Properties predicted by machine learning for real and hypothetical materials

ML-r²SCAN+rVV10 with HSE06 band edges run on InF₃(101̄4) (R3̄c)/Sb₂Se₃(100) (Pnma) stack finished: valence band step from the substrate to the film = -4.61 eV
ML-DFT (r2SCAN) run on Al₃₁PdO₄₈ [R3] finished: K0 = 253 GPa